Estimates, from a fitted model

A: Nb₀.₁V₀.₉ (#229) has an ML-estimated elastic stiffness constant C44 of 27.7 GPa.
Summary
Nb0.2Mo0.8
ML-estimated elastic constant C44: 90 GPa
Zn₂Se has an ML-estimated second-order elastic constant C44 that is 20 GPa.